Learned estimates of DFT results for materials that may not exist.

Q: What does ML-r2SCAN give for Ti3TaF4 (Pm)?
A: The second-order elastic constant C44 is 35.7 GPa.

Task: estimate the ML-r2SCAN result for Ba2Au3Mg5 (Ibam).
Answer: hyperbolic bandwidth 0.000 eV

Q: What does ML-HSE06 + SOC give for In0.4375Ga0.5625As0.375Sb0.625/Ge, pseudomorphic on Ge(110)?
A: The predicted bandgap of Ge is 0.70 eV.

Task: estimate the ML-r²SCAN+rVV10 result for Lu4Pd3Sb8 (P-4m2).
Answer: interband ε_2 at 0.75 eV 55